Surrogate-model predictions

We ran surrogate r2SCAN+rVV10 on Im-3m Fe(110) on P63/mmc MoTe2(0001) (remark: this method failed a lab check: work of separation) and found that its separation work is 1.49 J m⁻². We ran surrogate r2SCAN+rVV10 on Fm-3m TaN(100) on Pnnm CuSe2(010) and found that its separation work is 1.55 J m⁻². We ran surrogate r2SCAN+rVV10 on orthorhombic Sr2Sn(001) covered by C49 ZrSi2(021) (remark: this method failed a lab check: work of separation) and found that its separation work is 1.46 J m⁻². When D8m V5Si3(100) covered by AlB2-type YSi2(11-20) is calculated with surrogate r2SCAN+rVV10, the separation work is 3.52 J m⁻².